Predictions of a model fitted to DFT for materials that may not exist (not first-principles results)

ML-r2SCAN run on K2HAsO4·6H2O (Cc, no. 9) finished: bulk modulus B = 27 GPa
ML-r2SCAN run on (1 1 0)-oriented KC2PO4Hf4H6 surface (Fdd2, no. 43) finished: VBM depth below vacuum = 4.2 eV